Estimates for ideal, clean interfaces

ML-r²SCAN+rVV10 gives orthorhombic CaBr2(110)/orthorhombic Ca2Si(100) a work of interfacial separation of 0.49 J/m².

ML-r²SCAN+rVV10 gives R-3m Bi(01-12) on P-421m BaSe3(001) (remark: this method failed a lab check: work of separation) a work of interfacial separation of 0.4 J/m².

ML-r²SCAN+rVV10 gives cubic DyH2(110)/rhombohedral GaGeTe(0001) (remark: this method failed a lab check: work of separation) a work of interfacial separation of 0.6 J/m².

ML-r²SCAN+rVV10 gives cubic NiSi2(110)/tetragonal TiAl3(112) a work of interfacial separation of 2.58 J/m².